ErOF (space group R-3m); ML-estimated lattice parameter c; 20.04 Å
entry: (SH4)2SbCl6 [I41/amd] | ML-estimated c lattice parameter | 1.039 nm